# A fitted model's guesses for real and hypothetical materials

When rhombohedral KPrTe2(10-14) on a cubic AlSb(110) substrate is calculated with ML-r2SCAN+rVV10 (remark: this method failed a lab check), the work of separation is 0.45 J/m².
We ran ML-r2SCAN+rVV10 on Pnma YScO3(100) on C2/c Ta2O5(110) (remark: this method failed a lab check) and found that its work of separation is 1.73 J/m².
When cubic KI(110) on a cubic AlP(110) substrate is calculated with ML-r2SCAN+rVV10 (remark: this method failed a lab check), the work of separation is 0.30 J/m².
We ran ML-r2SCAN+rVV10 on cubic LaCd(110) on a monoclinic SrNb2O6(010) substrate (remark: this method failed a lab check) and found that its work of separation is 1.73 J/m².
When Cmcm BaPd(010) on Fm-3m LaP(100) is calculated with ML-r2SCAN+rVV10 (remark: this method failed a lab check), the work of separation is 0.78 J/m².
We ran ML-r2SCAN+rVV10 on orthorhombic Hf3AlN(001) on an orthorhombic AgCuS(010) substrate (remark: this method failed a lab check) and found that its work of separation is 2.69 J/m².
We ran ML-r2SCAN+rVV10 on cubic RuSe2(100) on a monoclinic Ga2Se3(010) substrate (remark: this method failed a lab check) and found that its work of separation is 0.89 J/m².
We ran ML-r2SCAN+rVV10 on Pnma Sb2Se3(100) on P63/mmc MoSe2(0001) (remark: this method failed a lab check) and found that its work of separation is 0.25 J/m².
We ran ML-r2SCAN+rVV10 on trigonal SiTe2(0001) on a cubic RuSe2(100) substrate (remark: this method failed a lab check) and found that its work of separation is 0.64 J/m².
When cubic Ag(110) on a cubic Yb(100) substrate is calculated with ML-r2SCAN+rVV10 (remark: this method failed a lab check), the work of separation is 2.21 J/m².
We ran ML-r2SCAN+rVV10 on SiO2(100) (I-42d) on an orthorhombic ScAlO3(100) substrate (remark: this method failed a lab check) and found that its work of separation is 2.86 J/m².
We ran ML-r2SCAN+rVV10 on tetragonal BiOI(001) on a cubic Au(111) substrate, fit 2 (remark: this method failed a lab check) and found that its work of separation is 0.53 J/m².
When Pm-3m TbMg(110) on Pnma Cr3C(010) is calculated with ML-r2SCAN+rVV10 (remark: this method failed a lab check), the work of separation is 3.69 J/m².
When Cmcm ZrSi(010) on R-3c Fe2O3(0001) is calculated with ML-r2SCAN+rVV10 (remark: this method failed a lab check), the work of separation is 2.18 J/m².
When orthorhombic SrZrO3(010) on a cubic Th3P4(100) substrate is calculated with ML-r2SCAN+rVV10 (remark: this method failed a lab check), the work of separation is 1.70 J/m².
We ran ML-r2SCAN+rVV10 on monoclinic TaAs2(10-1) on a cubic CdS(110) substrate (remark: this method failed a lab check) and found that its work of separation is 0.51 J/m².
We ran ML-r2SCAN+rVV10 on cubic Ge(100) on a HfO2(110) (Pca21) substrate (remark: this method failed a lab check) and found that its work of separation is 1.25 J/m².
When orthorhombic V2B3(010) on an orthorhombic Ca2SiO4(010) substrate, fit 2 is calculated with ML-r2SCAN+rVV10 (remark: this method failed a lab check), the work of separation is 1.42 J/m².
We ran ML-r2SCAN+rVV10 on Cmmm Ta5B6(010) on P63/mmc Ta4AlC3(0001) (remark: this method failed a lab check) and found that its work of separation is 5.90 J/m².
We ran ML-r2SCAN+rVV10 on TaN(10-11) (P-6m2) on a cubic SrTiO3(100) substrate (remark: this method failed a lab check) and found that its work of separation is 3.39 J/m².
When cubic NbIr3(111) on a trigonal SiTe2(10-10) substrate is calculated with ML-r2SCAN+rVV10 (remark: this method failed a lab check), the work of separation is 2.74 J/m².
We ran ML-r2SCAN+rVV10 on tetragonal Nb3Si2(100) on a cubic LaH2(111) substrate (remark: this method failed a lab check) and found that its work of separation is 2.16 J/m².
When P-6m2 MoP(10-11) on Fm-3m Cu(100) is calculated with ML-r2SCAN+rVV10 (remark: this method failed a lab check), the work of separation is 3.27 J/m².
When I41/amd WB(001) on I-42d CuBS2(101) is calculated with ML-r2SCAN+rVV10 (remark: this method failed a lab check), the work of separation is 1.78 J/m².